BaSnO3–Y0.5Bi0.5Al0.25Sc0.75O3 heterointerface on a (001) SrZr0.5Hf0.5O3 substrate
functional: an ML model of a dielectric-dependent hybrid + SOC
remark: this method failed a lab check
VBO (BaSnO3 relative to Y0.5Bi0.5Al0.25Sc0.75O3): -1.36 eV

SbO(PO4) (space group P212121)
functional: ML-r2SCAN meta-GGA
electronic contribution to the dielectric constant: 2.95

non-crystalline Si0.44Al0.39Y0.17O1.72
functional: an ML model of a learned potential
mass density (ρ): 2.98 g/cm^3

SrNiCu (space group Pmmm, #47)
functional: ML-DFT (PBEsol)
compression modulus: 64 GPa

monolayer WSSe (S side down) on Rh(111)
functional: ML-r2SCAN+rVV10 with HSE06 band edges
remark: this method failed a lab check
n-type Schottky barrier height: 0.80 eV

Sb6P15Se4N35 (space group P-3, #147)
functional: ML-r2SCAN meta-GGA
effective mass of electrons: 1.62 m_0

Ge–Si1−xGex (x = 0.15625) heterointerface on a (110) Si substrate
functional: ML-HSE06 + SOC
remark: this method failed a lab check
CBO (Si0.84375Ge0.15625 relative to Ge): -0.10 eV

HfNiRhPd (space group Pmmm)
functional: ML-r2SCAN meta-GGA
unscreened plasma frequency: 4.10 eV